Within ML-r2SCAN, amorphous As75Mg25 oxide (remark: a learned potential made the glass) is found to have a predicted E_g including tail states of 3.25 eV.